The (0001) facet of Sc₆SeO₁₂ in R3̄ (from the bulk band edges) was studied in ML-HSE06, where its E_vac − E_VBM equals 7.8 eV.
Within ML-r²SCAN, the (2̄21) facet of Sr₈Ca₄Ti₃N₁₂ in P1̄ (from the bulk band edges) is found to have an E_vac − E_VBM of 2.2 eV.
The (001) surface of BaLiSF in P4/nmm (from the bulk band edges) was studied in ML-HSE06, where its E_vac − E_VBM equals 4.8 eV.
Within ML-r²SCAN, the (110) surface of B2O3 in Cmc21 (from the bulk band edges) is found to have an E_vac − E_VBM of 8.2 eV.
Within ML-r2SCAN+U, the (151) facet of GeWO₄ in Cmmm (from the bulk band edges) is found to have an E_vac − E_VBM of 5.9 eV.
Within ML-HSE06, the (102̄) facet of FrHPO₃F in P1̄ (from the bulk band edges) is found to have an E_vac − E_VBM of 7.5 eV.
The (101̄0) facet of Sm(ClO₄)₃ in P6₃/m (from the bulk band edges) was studied in ML-HSE06 (remark: 4f levels left out), where its E_vac − E_VBM equals 10.5 eV.
The (111̄) facet of gallium tantalate in C2/c (from the bulk band edges) was studied in ML-r²SCAN, where its E_vac − E_VBM equals 7.3 eV.
The (0001) facet of InZr₂(PO₄)₃ in R3̄c (from the bulk band edges) was studied in ML-r²SCAN, where its E_vac − E_VBM equals 6.9 eV.
Within ML-r²SCAN, the (112) surface of In16Cu7SiB7Te4O28 in I41/amd (from the bulk band edges) is found to have an E_vac − E_VBM of 4.8 eV.
Within ML-HSE06, the (102̄) facet of zinc disulfate in P2₁/c (from the bulk band edges) is found to have an E_vac − E_VBM of 10.3 eV.
The (110) facet of Sr₂Mn₂PtO₈ in C2/m (from the bulk band edges) was studied in ML-r2SCAN+U, where its E_vac − E_VBM equals 4.7 eV.